Interstitial yttrium in YSbO3 in R3c (growth conditions giving the lowest defect formation energy) was studied in ML-r²SCAN with HSE06 band edges (remark: further charges may be stable), where its ΔH_f (E_F = E_VBM + E_g/2) equals 4.76 eV.